Within ML-r²SCAN, B and Ce on each other's sites in LiCeB₁₂ [Cmc2₁, No. 36] (charge: 0) is found to have an energy cost of swapping two nearby atoms of 8.77 eV.

Zr and Sn on each other's sites in ZrTi₅Sn₃ [P6₃/mcm, No. 193] (charge: 0) was studied in ML-r²SCAN, where its energy cost of swapping two nearby atoms equals 1.87 eV.

In and Ca on each other's sites in Ca3In2P4 [P-1] (charge: 0) was studied in ML-r²SCAN+rVV10, where its energy cost of swapping two nearby atoms equals 1.82 eV.

Zn and Si on each other's sites in Fe₆ZnSi [P4/mmm, No. 123] (charge: 0) was studied in ML-r²SCAN, where its energy cost of swapping two nearby atoms equals 0.04 eV.

Pt and Pd on each other's sites in Pd₂PtB [C2/c, No. 15] (charge: 0) was studied in ML-r²SCAN, where its energy cost of swapping two nearby atoms equals 0.76 eV.

Within ML-r²SCAN, N and S on each other's sites in Mg4P6N12S [I-43m] (charge: 0) is found to have an energy cost of swapping two nearby atoms of 4.86 eV.

Within ML-r²SCAN, Sr and Ta on each other's sites in SrTa₄O₁₁ [P6₃22, No. 182] (charge: 0) is found to have an energy cost of swapping two nearby atoms of 4.71 eV.

Within ML-r²SCAN+rVV10, Al and In on each other's sites in SrInAlSe4 [P4/nbm] (charge: 0) is found to have an energy cost of swapping two nearby atoms of 0.12 eV.

Within ML-r²SCAN, Ge and Si on each other's sites in Ni2GeSi [P21/m] (charge: 0) is found to have an energy cost of swapping two nearby atoms of 0.05 eV.

Cu and Pa on each other's sites in PaCuC₂ [P4/nmm, No. 129] (charge: 0) was studied in ML-r²SCAN, where its energy cost of swapping two nearby atoms equals 4.81 eV.

Cu and Pt on each other's sites in ErPtCu [Pbca, No. 61] (charge: 0) was studied in ML-r²SCAN, where its energy cost of swapping two nearby atoms equals 0.65 eV.

Ni and V on each other's sites in NiV₂N₄ [C2/m, No. 12] (charge: 0) was studied in ML-r²SCAN, where its energy cost of swapping two nearby atoms equals 1.54 eV.

W and Ta on each other's sites in TaNb₃W₂Mo₆ [Immm, No. 71] (charge: 0) was studied in ML-r²SCAN, where its energy cost of swapping two nearby atoms equals -0.14 eV.

Cd and Zn on each other's sites in Cd₃ZnTe₄ [I4̄2m, No. 121] (charge: 0) was studied in ML-r²SCAN+rVV10, where its energy cost of swapping two nearby atoms equals -0.01 eV.

Within ML-r²SCAN, Ga and Y on each other's sites in yttrium gallium garnet (Y₃Ga₅O₁₂) (charge: 0) is found to have an energy cost of swapping two nearby atoms of 2.80 eV.

Within ML-r²SCAN+rVV10, Na and Zn on each other's sites in Na2ZnGeTe4 [I-4] (charge: 0) is found to have an energy cost of swapping two nearby atoms of 0.83 eV.

In and Al on each other's sites in InAlP₂ [Cm, No. 8] (charge: 0) was studied in ML-r²SCAN, where its energy cost of swapping two nearby atoms equals -0.08 eV.

Cu and Si on each other's sites in Cu₂SiS₃ [Cc, No. 9] (charge: 0) was studied in ML-r²SCAN, where its energy cost of swapping two nearby atoms equals 2.27 eV.

Ge and Zn on each other's sites in melilite-type Ba₂ZnGe₂O₇ (charge: 0) was studied in ML-r²SCAN, where its energy cost of swapping two nearby atoms equals 1.51 eV.

Within ML-r²SCAN, Be and In on each other's sites in CaInBe [P6₃/mmc, No. 194] (charge: 0) is found to have an energy cost of swapping two nearby atoms of 0.72 eV.

Cu and O on each other's sites in CsCu5O3 [R-3m] (charge: 0) was studied in ML-r²SCAN+U, where its energy cost of swapping two nearby atoms equals 2.64 eV.

Within ML-r²SCAN, Bi and Pd on each other's sites in Pd₄ZnBi₂ [I4/mcm, No. 140] (charge: 0) is found to have an energy cost of swapping two nearby atoms of 1.87 eV.

Within ML-r²SCAN, Ca and Sn on each other's sites in Ca₂SnS₄ [Cm, No. 8] (charge: 0) is found to have an energy cost of swapping two nearby atoms of 0.73 eV.

Pt and La on each other's sites in CaPtLa [Pnma] (charge: 0) was studied in ML-r²SCAN, where its energy cost of swapping two nearby atoms equals 3.25 eV.

Au and Ir on each other's sites in IrAu [P-3m1] (charge: 0) was studied in ML-r²SCAN, where its energy cost of swapping two nearby atoms equals 0.41 eV.

Within ML-r²SCAN, Fe and Co on each other's sites in Sc₂Fe₃Co [R3̄m, No. 166] (charge: 0) is found to have an energy cost of swapping two nearby atoms of 0.32 eV.

Pt and Sn on each other's sites in SrRh₆Sn₃Pt [P6̄m2, No. 187] (charge: 0) was studied in ML-r²SCAN, where its energy cost of swapping two nearby atoms equals 1.09 eV.

Within ML-r²SCAN, P and Li on each other's sites in Cs₂LiPO₄ [Cmc2₁, No. 36] (charge: 0) is found to have an energy cost of swapping two nearby atoms of 4.94 eV.

Ag and Ge on each other's sites in YAg₂Ge₂ [I4/mmm, No. 139] (charge: 0) was studied in ML-r²SCAN, where its energy cost of swapping two nearby atoms equals 1.13 eV.

Within ML-r²SCAN, Si and Hf on each other's sites in Hf15Si3Ni3Ge [I-42m] (charge: 0) is found to have an energy cost of swapping two nearby atoms of 2.00 eV.

Cu and Ge on each other's sites in Al₃Cu₁₃Ge₄ [F222, No. 22] (charge: 0) was studied in ML-r²SCAN, where its energy cost of swapping two nearby atoms equals 0.25 eV.

P and V on each other's sites in V₂PSe₂ [C2/m, No. 12] (charge: 0) was studied in ML-r²SCAN+rVV10, where its energy cost of swapping two nearby atoms equals 4.01 eV.